Estimated by a model fitted to DFT

Compound & Space group & Case & Method & Remark & Result \\
\hline
4H-SiC & - & magnesium–boron complex ($\mathrm{Mg_{Si}}$–$\mathrm{B_{Si}}$) & ML-estimated HSE06 & shallow levels aren't counted & transition level ε(0/+) measured down from the CBM 3.01 eV \\
monoclinic Ga$_{2}$O$_{3}$ & - & chlorine–beryllium complex ($\mathrm{Cl_{i}}$–$\mathrm{Be_{i}}$) & ML-HSE06 & shallow levels aren't counted & transition level ε(2+/3+) measured down from the CBM 2.1 eV \\
cubic Y2O3 & Ia-3 & Ge on Y's site next to Mo on Y's site & ML-estimated HSE06 & shallow levels aren't counted & transition level ε(-/0) measured down from the CBM 1.41 eV \\
Si & - & palladium–palladium complex ($\mathrm{Pd_{Si}}$–$\mathrm{Pd_{Si}}$) & ML-estimated HSE06 & shallow levels aren't counted & transition level ε(+/2+) measured down from the CBM 1.09 eV \\
m-HfO$_{2}$ & - & strontium–barium complex ($\mathrm{Sr_{Hf}}$–$\mathrm{Ba_{Hf}}$) & ML-estimated HSE06 & shallow levels aren't counted & transition level ε(2-/0) measured down from the CBM 4.14 eV \\